Neural-network predictions for possibly hypothetical materials

Crystal & Symmetry & System & Functional & Remark & Result \\
\hline
strontium copper indium nitride Sr6CuIn2N & C2/m & - & ML-r²SCAN & - & transverse sound speed 1.9 km/s \\
MgCd3Te4 & Amm2 & P on Te's site & ML-r²SCAN+rVV10, against HSE06's band edges & - & defect's deepest level, from the nearer band edge 0.34 eV \\
AgPtCuAl2 & I4mm & - & ML-r²SCAN & - & resistivity times mean free path along worst axis 14 ×10⁻¹⁶ Ω m² \\
Ac3GaO6 & Cmc21 & - & ML-r²SCAN+U and HSE06 & - & largest thickness coupling k2 0.1 % \\
Na3MgAlSnO6 & C2 & (010) face & ML-r²SCAN & - & predicted gap at face 2.9 eV \\
RaSr(CO3)2 & R-3m & - & ML-r²SCAN & - & hole mass (along c) 8 m_e \\
film of K(110) on Fe2P-structured Pd2Si(10−11) & - & - & ML-r²SCAN+rVV10 & this method failed a lab check & work of adhesion (at most twice the metal's surface energy) 0.27 J/m² \\
copper scandium oxide CuScO2 & P3m1 & copper interstitial (Cu_i), at the allowed chemical potentials that minimize its formation energy & ML-r²SCAN with HSE06 band edges & further charges may be stable & formation energy with Fermi level at valence band top (charge 0) 3.2 eV \\
In2GaTe4 & I-42m & - & ML-r²SCAN+rVV10 & - & reflectance (550 nm) 31 % \\
cerium niobium nitride CeNb2N4 & Cmcm & - & ML-r²SCAN & - & absorption of a small sphere in water (400 to 700 nm) 12 μm²/μm³ \\
lithium lanthanum thorium nitride LiLaTh2N4 & Cmcm & - & ML-r²SCAN shifted to the HSE06 gap & - & birefringence at 589 nm 0.17 \\
junction between GaAs0.1875Sb0.8125 and In0.375Ga0.625As0.375Sb0.625 on a (001) Al0.6875Ga0.3125Sb substrate & - & - & ML-HSE06 + SOC & - & predicted first layer's gap 0.31 eV \\
tantalum manganese carbide Ta3Mn20C6 & R-3m & - & ML-r²SCAN & - & elastic constant (C11) 282 GPa \\
intermetallic AuBa11 & P4/mmm & - & ML-r²SCAN & - & interband ε2 (1.5 eV) 15 \\
lithium cadmium oxide Li4CdO3 & R-3m & oxygen interstitial (O_i) & ML-HSE & further charges may be stable & transition level below conduction band (+1/0) 3.6 eV \\
InGeTaS5 & P-1 & - & ML-r²SCAN+rVV10 shifted to the HSE06 gap & - & efficiency of an ideal solar cell 0.5 μm thick by direct absorption 23 % \\
AgSc(TeO3)2 & Pnma & - & ML-r²SCAN shifted to the HSE06 gap & - & efficiency of an ideal solar cell 0.5 μm thick by direct absorption 0 % \\
KNbV2O8 & P-1 & - & ML-r²SCAN & - & elastic constant (C12) 26 GPa \\
Rb4PdP2S8 & P-1 & - & ML-r²SCAN+rVV10 & - & Poisson ratio 0.29 \\
amorphous Hf46P45In9 oxide & - & - & ML-r²SCAN+rVV10 & a learned potential made the glass & mean coordination of the cations 5.1 \\
HfSbCuSi2 & I-4m2 & - & ML-r²SCAN & - & density 8.0 g/cm³ \\
intermetallic TiNb6Ga & Amm2 & - & ML-r²SCAN & - & elastic constant (C44) 35 GPa \\
K2PtCl4 & P4/mmm & at 300 K & ML-r²SCAN+rVV10 & - & isochoric heat capacity 1.4 MJ/(m³ K) \\
intermetallic Nb6HgBi & Cmcm & - & ML-r²SCAN & - & rms Fermi velocity 3.4 ×10⁵ m/s \\